ML-r2SCAN+rVV10 predicts that TiBa4N4 [P-43n] has a mean electron effective mass of 1.0 m_e.
ML-r2SCAN+U gives CoMgO2 [Fd-3m] a bulk modulus of 181 GPa.
ML-r2SCAN+rVV10 predicts that amorphous Sc0.52La0.48O1.39N0.073 (remark: a learned potential made the glass) has a Young's modulus of 101 GPa.
ML-r2SCAN+rVV10 with HSE06 band edges predicts that AgMg(110) deposited on yttrium tantalate (010) has an electron barrier of 0.8 eV.
ML-r2SCAN+rVV10 predicts that Be2Zn3S5 [Pnnm] has an estimated band gap of 3.5 eV.
ML-r2SCAN predicts that Sc2Nb3Si4 [Pnma] has a formation energy of -0.9 eV/atom.
ML-r2SCAN predicts that ScAgCs2F6 [Fm-3m] has an estimated band gap of 4.3 eV.
ML-r2SCAN with HSE06 band edges predicts that As on Si's site in FeSi2 [Cmce] (in the growth that favours it most) (remark: further charges may be stable) has a formation energy with Fermi level in mid gap of 1.2 eV.
ML-r2SCAN gives Ga2Zn3Hf2Ge [Pmmm] an estimated band gap of 0.0 eV.
ML-r2SCAN predicts that MoFeCsO5 [Pnma] has an electronic permittivity by r2SCAN of 3.3.
ML-PBEsol gives Mo2Co13In2Ba2N3 [P4mm] a shear modulus of 57 GPa.
ML-r2SCAN gives amorphous Ga0.5Y0.41Al0.09O1.286N0.143 (remark: a learned potential made the glass) a formation energy of -2.7 eV/atom.
ML-HSE06 gives RuNaCsF6 [P4mm] an electronic permittivity of 2.2.
ML-r2SCAN+rVV10 predicts that Im-3m Nb(110) on P-3m1 SnS2(0001) (remark: this method failed a lab check) has a work of separation of 4.0 J/m².
ML-r2SCAN predicts that Zr in hcp Co at 900 K has a free energy of segregation to grain boundaries of -0.9 eV.
ML-HSE06 predicts that the UAg2Te3 (40-1) surface [C2/m] (from the bulk band edges) has an ionization energy of 5.5 eV.